Q: What does ML-HSE06 + spin-orbit coupling give for GaAs/Al0.3125Ga0.6875P on AlAs0.125P0.875(110) (remark: this method failed a lab check)?
A: The hole barrier from the first layer into the second is 0.9 eV.